- F-43m AgI(110) on I-4 Cu2ZnSnS4(100): ML-r2SCAN+rVV10 with HSE06 band edges VBM of the film relative to the substrate -0.10 eV
- P4/mbm RbAlF4(001) with a Pm-3m KZnF3(100) overlayer: ML-r2SCAN+rVV10 with HSE06 band edges VBM of the film relative to the substrate 0.51 eV